Sc₃B₂SbO₉ (P-1, no. 2), neutral O vacancy defect, μ_O at the O-rich limit by ML-r²SCAN -> ΔEf 5.25 eV
Ni(111) on top of MoO₃(100) by ML-r2SCAN+rVV10 (remark: this method failed a lab check) -> work of separation W_sep 1.09 J m-2
Nd4YN5 (I4) by ML-r²SCAN -> hole mass 0.60 m₀
amorphous Fe35Co43Hf13Zr9 by ML-r²SCAN (remark: a learned potential made the glass; the modulus is about 15% above a fully relaxed glass's) -> elastic modulus (E) 133 GPa
amorphous P0.7Si0.3O2.35 on monolayer MoS2 by ML-r2SCAN with hybrid band edges (remark: a learned potential made the glass; this method failed a lab check) -> conduction band discontinuity (P₀.₇Si₀.₃O₂.₃₅ relative to MoS₂) 2.84 eV
Ca2MgAsP (Cmc21), (110) surface by ML-r2SCAN+rVV10 -> γ_surf 0.97 J m-2
Y₂Au/CdZnTe₂(001) stack by ML-r2SCAN with HSE06 band edges (remark: this method failed a lab check) -> electron Schottky barrier 0.23 eV
Ca₂GaSbO₆ (P2₁/m, no. 11), Vac_Ca migration, ion charge: 2, path: the easiest by ML-r2SCAN+U on a learned potential's paths -> migration energy 3.01 eV
I4/mmm Cs2HgO2(001) on Pm-3m Ca3PN(100) by ML-r2SCAN+rVV10 with HSE06 band edges -> VBO (Cs₂HgO₂ − Ca₃PN) -2.74 eV
MgFeO(NO₄) (Cc, no. 9) by ML-r2SCAN+U -> hole mass 5.3 m₀
KBiBeF₆ (potassium bismuth beryllium fluoride) (P2₁/m, no. 11) by ML-r²SCAN (remark: without LO-TO splitting) -> highest Γ-point phonon frequency 813 cm^-1
Sr3HfTi2O9 (P-3m1) by ML-HSE06 -> estimated band gap 3.81 eV
Sb₁₀Te₉Se₆₇S₁₄ glass by ML-r2SCAN with HSE06's shift (remark: a learned potential made the glass; this method failed a lab check) -> estimated Eg (Tauc) 1.20 eV
YOS (Cmce), (100) surface by ML-r²SCAN -> valence band maximum below the vacuum level 5.88 eV
AlAs₀.₅₆₂₅P₀.₄₃₇₅/AlAs heterojunction, pseudomorphic on InAs(001) by ML-HSE06 + spin-orbit coupling (remark: this method failed a lab check) -> CBO (AlAs − AlAs₀.₅₆₂₅P₀.₄₃₇₅) 0.18 eV
Zr₂AlSnSe (zirconium aluminum tin selenide) (P-6m2, no. 187) by ML-PBEsol -> bulk resistivity at room temperature 40.1 micro-ohm cm